Surrogate-model predictions

{"formula": "P63/mmc Hf(0001) on P6/mmm YCu5(0001)", "xc": "ML-r2SCAN+rVV10", "work of separation per unit area [J/m^2]": 3.65}
{"formula": "P-6m2 WN(0001) on P-6m2 WC(11-20)", "xc": "ML-r2SCAN+rVV10", "work of separation per unit area [J/m^2]": 6.86}
{"formula": "CuAl(11-2)/MgB2(10-11) junction", "xc": "ML-r2SCAN+rVV10", "work of separation per unit area [J/m^2]": 2.57}
{"formula": "Hf3Te2(001)/ScB12(100) junction", "xc": "ML-r2SCAN+rVV10", "work of separation per unit area [J/m^2]": 0.55}
{"formula": "PtAs2(100)/Ba2ZrO4(001) junction", "xc": "ML-r2SCAN+rVV10", "work of separation per unit area [J/m^2]": 0.81}
{"formula": "LaMg(100)/Cs2TeBr6(100) junction", "xc": "ML-r2SCAN+rVV10", "remark": "this method failed a lab check: work of separation", "work of separation per unit area [J/m^2]": 1.43}
{"formula": "YCu5(10-10)/BaNb4O6(001) junction", "xc": "ML-r2SCAN+rVV10", "work of separation per unit area [J/m^2]": 2.12}
{"formula": "Mo3Te4(10-11)/Tm(0001) junction", "xc": "ML-r2SCAN+rVV10", "work of separation per unit area [J/m^2]": 2.49}
{"formula": "Ca(001)/TaN(11−20) (ε-TaN type)", "xc": "ML-r2SCAN+rVV10", "remark": "this method has passed no lab check, and failed one on pairs that react", "interface separation energy [J/m^2]": 2.2}
{"formula": "Pm-3m FeNi3(110) on Pnma Co2Si(100)", "xc": "ML-r2SCAN+rVV10", "work of separation per unit area [J/m^2]": 5.29}
{"formula": "Fd-3m MgCu2(100) on Fm-3m LiCl(100)", "xc": "ML-r2SCAN+rVV10", "remark": "this method failed a lab check: work of separation", "work of separation per unit area [J/m^2]": 0.46}
{"formula": "Zr3Ge(100)/ZrW2(100) junction", "xc": "ML-r2SCAN+rVV10", "work of separation per unit area [J/m^2]": 4.69}